Predictions of a model fitted to DFT for materials that may not exist:

At the ML-r²SCAN+rVV10 level, orthorhombic Li₄Eu₃Sb₄ (Immm) shows an interband ε2 at 2 eV of 4.06.

At the ML-r²SCAN+U and HSE06 level, MnFe3Se4 (Cm) shows a highest polar LO phonon frequency of 274 cm⁻¹.